Machine-learning estimates, not calculations

With ML-HSE06, we obtain for a complex of substitutional P on the Hf sublattice and Zr substituting for Hf in monoclinic HfO2 an energy lowering upon pairing, P_Hf(-1) + Zr_Hf(0) → P_Hf–Zr_Hf(-1) of 0.05 eV.
With ML-estimated HSE06, we obtain for Ga on S's site next to Na on Mo's site in bulk 2H-MoS2 a binding energy, neutral complex from neutral partners of 2.21 eV.
Calculations on interstitial Be adjacent to the Sn-on-Ge substitution in diamond-cubic Ge in Fd-3m with ML-HSE06 yield a binding energy with pair and constituents neutral of 0.16 eV.
With ML-estimated HSE06, we obtain for a single Li interstitial and Ti at a site normally held by Al side by side in rhombohedral LaAlO3 a binding energy of the +1 complex of 0.09 eV.
Calculations on the first-neighbour pair formed by Sr occupying one La site and Mn on the La sublattice in hexagonal La2O3 in P-3m1 with ML-HSE06 yield a neutral-state association energy of 1.46 eV.
With ML-predicted HSE, we obtain for vanadium in an interstitial position next to Fe in an interstitial position in theta-alumina an E_bind for neutral pair from neutral constituents (isolated defects minus complex) of 0.75 eV.
Calculations on C on Si's site next to interstitial Cl in 4H-SiC with ML-estimated HSE06 yield a binding energy (positive if they attract) (C_Si(0) + Cl_i(+1) → C_Si–Cl_i(+1)) of 1.52 eV.
With ML-estimated HSE06, we obtain for an In atom at an interstitial site beside a B atom occupying a Ga site in InGaZnO4 in P2/m (an ordered alloy) a pair binding energy (B_Ga(0) + In_i(+1) → B_Ga–In_i(+1)) of 1.84 eV.
Calculations on a complex of an I atom occupying a N site and substitutional I on the N sublattice in β-Si3N4 with ML-predicted HSE06 yield a complex binding energy with E_F at mid-gap of -0.89 eV.
Calculations on a complex of a Be atom occupying a Hf site and F replacing an O atom in hafnon, HfSiO4 with ML-predicted HSE06 yield a pair binding energy for a Fermi level at mid-gap of 1.73 eV.
With estimated HSE06, we obtain for the nearest-neighbour configuration of one S atom in place of a host O atom and Y occupying one Zr site in monoclinic ZrO2 a reaction energy gain for S_O(0) + Y_Zr(-1) → S_O–Y_Zr(-1) of 0.16 eV.
With ML-predicted HSE06, we obtain for Si at a site normally held by Ti next to the C_Ti substitutional defect in anatase TiO2 a binding energy of the +2 complex of 0.65 eV.
With ML-estimated HSE06, we obtain for the W_Ca substitutional defect immediately neighbouring substitutional Sn on the Ca site in fluorite CaF2 a binding energy (positive if they attract) (Sn_Ca(-2) + W_Ca(-1) → Sn_Ca–W_Ca(-3)) of 0.93 eV.
With estimated HSE06, we obtain for Fe on Zn's site next to a vacancy of Zn in wurtzite ZnO a binding energy associated with Fe_Zn(+1) + v_Zn(0) → Fe_Zn–v_Zn(+1) of 0.75 eV.
Calculations on Mg substituting for Y paired with Na replacing an Y atom in cubic Y2O3 in Ia-3 with ML-estimated HSE06 yield a pair binding energy (Mg_Y(-1) + Na_Y(-1) → Mg_Y–Na_Y(-2)) of 0.31 eV.
With estimated HSE06, we obtain for the first-neighbour pair formed by the Ag-on-Ga substitution and an interstitial F atom in beta-Ga2O3 in C2/m a binding energy at E_F = mid-gap of 0.27 eV.
With ML-estimated HSE06, we obtain for F on the O sublattice immediately neighbouring the N interstitial in rutile GeO2 a binding energy of the complex formed via F_O(+1) + N_i(-1) → F_O–N_i(0) of 1.14 eV.
With ML-HSE06, we obtain for a complex of cadmium substituting for zirconium and a sulfur atom occupying an oxygen site in Hf0.5Zr0.5O2 in hafnia's polar orthorhombic form, with Hf and Zr in alternate (001) planes an energy gain upon Cd_Zr(-2) + S_O(0) → Cd_Zr–S_O(-2) of 0.71 eV.
With surrogate HSE06, we obtain for Na on the Sc site beside Hf at a Sc site in cubic Sc2O3 in Ia-3 a complex binding energy, Hf_Sc(+1) + Na_Sc(0) → Hf_Sc–Na_Sc(+1) of 0.14 eV.
Calculations on the V_C-Na_i pair in C in Fd-3m with ML-predicted HSE06 yield a fixed-charge binding energy (q = -2) of 6.68 eV.
Calculations on a nearest-neighbor pair of an extra, interstitial H atom and a Sn_W substitution in 2H-WS2 in P63/mmc with ML-predicted HSE06 yield a binding energy for all-neutral constituents of 1.74 eV.
With ML-predicted HSE06, we obtain for substitutional P on the Se site directly beside Lu on the W sublattice in bulk 2H-WSe2 an energy released by the reaction Lu_W(0) + P_Se(-1) → Lu_W–P_Se(-1) of 0.25 eV.
Calculations on Ag on Ce's site next to Si on Ce's site in ceria (CeO2) in Fm-3m with estimated HSE06 yield a binding energy (positive if they attract) (Ag_Ce(-1) + Si_Ce(0) → Ag_Ce–Si_Ce(-1)) of 0.78 eV.
Calculations on the Re_Si substitutional defect adjacent to Be at an interstitial site in diamond cubic Si in Fd-3m with ML-HSE06 yield a fixed-charge binding energy (q = +1) of 0.82 eV.
With estimated HSE06, we obtain for substitutional Ag on the Si sublattice next to La at a Zr site in zircon, ZrSiO4 an energy gain upon Ag_Si(-2) + La_Zr(-1) → Ag_Si–La_Zr(-3) of -0.29 eV.
Calculations on the Li_i defect adjacent to Cu at an interstitial site in rutile SnO2 in P42/mnm with estimated HSE06 yield a charge-neutral pair binding energy of -0.08 eV.
Calculations on a complex of La at a B site and P on the B site in cubic BN with ML-estimated HSE06 yield a binding energy (Fermi level at the conduction band's bottom) of 1.18 eV.
Calculations on P on O's site next to a vacancy of Mg in rock-salt MgO with surrogate HSE06 yield a binding energy, neutral complex from neutral partners of 5.18 eV.
Calculations on Mg on Al's site next to Mn on Al's site in wurtzite AlN with surrogate HSE06 yield a binding energy of the pair in charge state 0 of 0.68 eV.
With surrogate HSE06, we obtain for a Na interstitial beside Zn substituting for Ga in zinc-blende GaAs a fixed-charge binding energy for Zn_Ga(-1) + Na_i(+1) → Zn_Ga–Na_i(0) of 0.4 eV.
Calculations on the 1NN complex of an interstitial H atom with the S-on-Si substitution in zinc-blende SiGe in F-43m (an ordered alloy) with ML-HSE06 yield a stabilization energy of the pair in S_Si(+1) + H_i(-1) → S_Si–H_i(0) of 0.84 eV.
With estimated HSE06, we obtain for the Al_Ga-Mo_Ga pair in wurtzite GaN in P63mc a binding energy (positive if they attract) (Al_Ga(0) + Mo_Ga(+3) → Al_Ga–Mo_Ga(+3)) of -0.16 eV.